Learned estimates of DFT results for known or invented materials (not calculations)

SrTi0.25Hf0.75O3/Ba0.5Sr0.5Zr0.75Sn0.25O3 heterojunction on KTa0.5Sb0.5O3(001) | an ML model of a dielectric-dependent hybrid with spin–orbit coupling (remark: this method failed a lab check) | electron barrier from the first layer into the second: 0.93 eV